Estimated by a model fitted to DFT

Crystal	Symmetry	Case	Theory	Result
GaN	-	Cu_i–Mn_Ga complex	ML-estimated hybrid DFT (HSE06)	binding energy E_b for (Mn_Ga–Cu_i)⁺³ from Mn_Ga⁺¹ + Cu_i⁺² (energy released on pairing) -0.21 eV
4H-SiC	P6_3mc	S_C–O_Si complex	estimated hybrid DFT (HSE06)	binding energy E_b for (O_Si–S_C)⁰ from O_Si⁰ + S_C⁰ (energy released on pairing) 3.88 eV
monoclinic HfO2	-	Hf_i–Re_Hf complex	surrogate hybrid DFT (HSE06)	binding energy E_b for E_F at the CBM (energy released on pairing) 2.06 eV
sapphire (Al2O3)	-	F_O–Al_O complex	estimated hybrid DFT (HSE06)	binding energy E_b for E_F at the VBM (energy released on pairing) -1.45 eV
2H-MoS2	P63/mmc	N on S's site next to Ni on Mo's site	ML-hybrid DFT (HSE06)	binding energy E_b for (N_S–Ni_Mo)⁻² from N_S⁻¹ + Ni_Mo⁻¹ (energy released on pairing) -0.3 eV
β-Ga2O3	C2/m	interstitial C next to interstitial Ga	estimated hybrid DFT (HSE06)	binding energy E_b for Fermi level at the host's own trapped hole's level (energy released on pairing) -1.49 eV
Si	-	N_i–B_Si complex	ML-predicted hybrid DFT (HSE06)	binding energy E_b for (B_Si–N_i)⁰ from B_Si⁻¹ + N_i⁺¹ (energy released on pairing) 1.24 eV
bixbyite In2O3	-	Zr_In–S_O complex	estimated hybrid DFT (HSE06)	binding energy E_b for E_F at midgap (energy released on pairing) -0.72 eV
InP	-	Mo_In–Be_In complex	estimated hybrid DFT (HSE06)	binding energy E_b for (Be_In–Mo_In)⁺² from Be_In⁻¹ + Mo_In⁺³ (energy released on pairing) 0.71 eV
CuAu-I ordered GaInAs2	P-4m2	Va_As–Ti_In complex, an ordered alloy	surrogate hybrid DFT (HSE06)	binding energy E_b for E_F at midgap (energy released on pairing) -0.37 eV
h-BN	P63/mmc	Cu on B's site next to Zn on B's site	estimated hybrid DFT (HSE06)	binding energy E_b for E_F at midgap (energy released on pairing) -0.31 eV